Source of all values: a machine-learned model estimating the named method's output, not calculations or measurements. Some random noise has been added.

The relaxed work of separation for Ag (111) on PdCoO2 (01-12) with 9.3e14 S atoms per square centimetre trapped beneath the film (remark: this method has passed no lab check, and failed one on pairs that react), according to ML-estimated r2SCAN+rVV10, is 1.1 J m-2.
Note that the ML-estimated DFT (r2SCAN) work of adhesion (energy per area to part the interface into relaxed surfaces, leaving the impurity where the energy is lower) for tetragonal zirconia-structured HfO2 (001) coated with Ta (110), with Mg impurities at 1.2e15 cm⁻² at the boundary (remark: not checked against measurements) is about 1.12 J m-2.
Result for a single Bi atom replacing Si at the buried interface of Bi-covered Si (001) (remark: an idealized interface), ML-estimated DFT (r2SCAN) level, bulk-to-interface segregation energy: about -1.1 eV.
Going by ML-estimated hybrid DFT (HSE06), the pairing energy (energy released on pairing) for neutral pair from neutral constituents for a nearest-neighbor v<sub>Si</sub>–In<sub>Ge</sub> pair in zinc-blende Si<sub>0.5</sub>Ge<sub>0.5</sub> (ordered alloy) should be 1.7 eV.
When Be substituting for Ge at the interface that Ge (001) forms with Lu3Si5 (remark: an idealized interface) is treated with ML-estimated DFT (r2SCAN), the interfacial segregation energy is -1.7 eV.
In the ML-estimated DFT (r2SCAN) description of As on the Si sublattice at the Si (111) face beneath a layer of TiN (remark: an idealized interface), the segregation energy (negative when the best interface site is more stable than a site inside the semiconductor) is -1.4 eV.
Question: For the Zr interstitial at the plane of contact between TiNi2Ga and Si (001) (remark: an idealized interface), what is the segregation energy (negative when the best interface site is more stable than a site inside the semiconductor) in ML-estimated DFT (r2SCAN)? Answer: -1.90 eV.
Q: What is the ML-estimated DFT (r2SCAN) interface segregation energy (referenced to the dopant inside the semiconductor, negative if the best interface site attracts it) for Hf at an interstitial site at the plane of contact between RhSi and Ge (001) (remark: an idealized interface)? A: about -2.96 eV.
For a system consisting of a vacancy whose nearest neighbours include one B and one Zn in germanium, the ML-estimated hybrid DFT (HSE06) total binding energy (energy released on assembling the neutral cluster from isolated neutral defects) is 0.8 eV.
For a system consisting of the Ga_Ge–S_Ge pair in Ge, the ML-estimated hybrid DFT (HSE06) binding energy E_b (neutral defects, energy released on pairing) is 1.3 eV.
The table lists the ML-estimated DFT (r2SCAN) relaxed film-substrate work of separation for a layer of In (101) on a substrate of β-gallia-structured Al2O3 (100) with 7.7 atoms/nm² of O sandwiched between them (remark: not checked against measurements) as about 0.4 J m-2.
In ML-estimated hybrid DFT (HSE06), the binding energy Eb (positive = bound) for neutral defects associated with the C(O)-Sb(O) associate in corundum (aluminum(III) oxide) is about 2.08 eV.
Turning to the Pb (001)/Ta-ended TaB2 (0001) interface with B at 0.25 monolayer coverage (remark: this method has passed no lab check, and failed one on pairs that react), the ML-estimated r2SCAN+rVV10 relaxed separation energy per unit area amounts to about 2.6 J m-2.
Going by ML-estimated DFT (r2SCAN), the best-site segregation energy (interface minus semiconductor interior) for N on the Si sublattice at the buried interface of Zr2Cu-covered Si (111) (remark: an idealized interface) should be -2.5 eV.
When the F_i defect at the interface of Si (001) with an overlayer of Er (remark: an idealized interface) is treated with ML-estimated DFT (r2SCAN), the interface segregation energy is -4.3 eV.
Checked the ML-estimated r2SCAN+rVV10 relaxed work of separation for Ta (110)/baddeleyite-structured HfO2 (001) with N at a coverage of 0.95 ML between film and substrate (remark: this method failed a lab check: a work of adhesion's change between two substrates) and got about 1.41 J m-2.
The ML-estimated r2SCAN+rVV10 value of the separation energy per unit area (after relaxation, impurity kept on the side that minimizes the energy) for Al (111) on MgF2 (110) with 8.8 atoms/nm² of N where the two meet (remark: this method failed a lab check: a work of adhesion's change between two substrates) is about 0.9 J m-2.
